ML estimates for materials that may not exist (not first-principles results)

[ML-DFT-r2SCAN] tetragonal La5Pt4CuCd15 (space group I4mm): average elastic wave velocity vm = 1.76 km s⁻¹
[ML-r2SCAN+rVV10] monoclinic Cs4MgO3 (space group P21/c): average elastic wave velocity vm = 1.55 km s⁻¹
[ML-DFT-r2SCAN] monoclinic Nd2Ga3SbHO9F (space group Cc): average elastic wave velocity vm = 3.52 km s⁻¹
[ML-DFT-r2SCAN] trigonal Ta4Nb2Cr3 (space group P-3m1): average elastic wave velocity vm = 2.56 km s⁻¹
[ML-r2SCAN+U] AlMgVF6 (space group Pm): average elastic wave velocity vm = 3.68 km s⁻¹
[ML-DFT-r2SCAN] Ti3Au2Al3 (space group Pmmm): average elastic wave velocity vm = 3.28 km s⁻¹
[ML-DFT-r2SCAN] monoclinic TcTa4W (space group C2/m): average elastic wave velocity vm = 2.77 km s⁻¹
[ML-DFT-r2SCAN] monoclinic BaSr4Ca15Ag3Au (space group P2/m): average elastic wave velocity vm = 1.98 km s⁻¹